Machine-learning estimates, not calculations

m-hafnium(IV) oxide, Cu substituting for Hf complexed with Nb substituting for Hf by ML-estimated DFT-HSE06 (remark: shallow levels aren't counted) → (3-/4-) CTL above the VBM 5.23 eV
α-calcium difluoride, Sb substituting for Ca complexed with Y substituting for Ca by estimated DFT-HSE06 → binding energy of the complex (positive if bound) for (Sb_Ca–Y_Ca)^× from Sb_Ca′ + Y_Ca^• 0.6 eV
β-carborundum, Se substituting for C complexed with a Si-site vacancy by ML-DFT-HSE06 (remark: shallow levels aren't counted) → (+/0) CTL above the VBM 1.47 eV
wurtzite beryllium monoxide, interstitial Ni atom complexed with an O self-interstitial by ML-predicted DFT-HSE06 → binding energy of the complex (positive if bound) for (Ni_i–O_i)^•• from Ni_i^•• + O_i^× 0.33 eV
GaAs (gallium monoarsenide), Ti substituting for Ga complexed with W substituting for Ga by estimated DFT-HSE06 → binding energy of the complex (positive if bound) for EF at the VBM -0.66 eV
Si (elemental silicon), substitutional Se complexed with an interstitial Co atom by surrogate DFT-HSE06 (remark: shallow levels aren't counted) → (2+/+) CTL above the VBM 0.12 eV
zincblende zinc monosulfide, migration of the W interstitial, net charge 0 by ML-DFT-r2SCAN → migration barrier 1.24 eV
rocksalt zirconium(III) nitride, diffusion of N-site In via N vacancies by ML-estimated DFT-r2SCAN → migration barrier 4.53 eV
θ-aluminum(III) oxide, migration of the Re interstitial, doubly positive by ML-predicted DFT-HSE06 → migration barrier 1.22 eV
monoclinic zirconium(IV) oxide in P21/c, no. 14, B substituting for Zr complexed with Nb substituting for Zr by ML-predicted DFT-HSE06 (remark: shallow levels aren't counted) → (+/0) CTL above the VBM 0.84 eV
AlN (aluminium nitride), Si substituting for N complexed with Ta substituting for Al by surrogate DFT-HSE06 (remark: shallow levels aren't counted) → acceptor ionization energy (0/-) 4.9 eV
GaN (gallium mononitride), Ag substituting for Ga complexed with Fe substituting for Ga by ML-predicted DFT-HSE06 → binding energy of the complex (positive if bound) for (Ag_Ga–Fe_Ga)^× from Ag_Ga^× + Fe_Ga^× 0.32 eV
CdTe in F-43m, Ta migration by the interstitial mechanism, zinc-blende, charge +4 by ML-DFT-r2SCAN → migration barrier 1.53 eV
zircon-type ZrSiO4, migration of the Sb interstitial, singly negative by ML-predicted DFT-r2SCAN → migration barrier 0.48 eV
h-boron nitride in P63/mmc, no. 194, Cd substituting for B complexed with Cl substituting for N by surrogate DFT-HSE06 (remark: shallow levels aren't counted) → acceptor ionization energy (0/-) 4.76 eV
GaSb (gallium(III) antimonide), As substituting for Sb complexed with As substituting for Sb by ML-estimated DFT-HSE06 → binding energy of the complex (positive if bound) for EF at the CBM 0 eV
2H-tungsten(IV) selenide, Zr substituting for W complexed with Zr substituting for W by ML-predicted DFT-HSE06 (remark: shallow levels aren't counted) → acceptor ionization energy (0/-) 0.15 eV
rhombohedral perovskite lanthanum aluminium oxide, As substituting for La complexed with a La self-interstitial by ML-DFT-HSE06 (remark: shallow levels aren't counted) → (3+/+) CTL above the VBM 3.15 eV
monoclinic gallium sesquioxide, O-site vacancy complexed with an interstitial Be atom by estimated DFT-HSE06 → binding energy of the complex (positive if bound) for EF at midgap -1.01 eV
cubic Y2O3 in Ia-3, La on Y's site next to interstitial Cl by ML-predicted DFT-HSE06 (remark: shallow levels aren't counted) → (2+/+) CTL above the VBM 0.38 eV
Ge (germanium), migration of the Mn interstitial, net charge 0 by surrogate DFT-HSE06 → migration barrier 0.32 eV
bixbyite diindium trioxide in Ia-3, no. 206, Mo substituting for In complexed with P substituting for O by estimated DFT-HSE06 → binding energy of the complex (positive if bound) for Fermi level at the host's own trapped hole's level -3.83 eV
ceria (ceric oxide), As substituting for O complexed with Mn substituting for Ce by surrogate DFT-HSE06 (remark: shallow levels aren't counted) → (2-/3-) CTL above the VBM 2.91 eV
Si2N2O in Cmc21, interstitial C next to interstitial H by ML-predicted DFT-HSE06 → binding energy of the complex (positive if bound) for EF at the CBM -0.49 eV